Crystal, Space group, Method, Conduction-band effective mass [mₑ]
OTe2F11, #46, ML-r²SCAN, 16
SrMgAsI, R-3m, ML-r2SCAN+rVV10, 0.4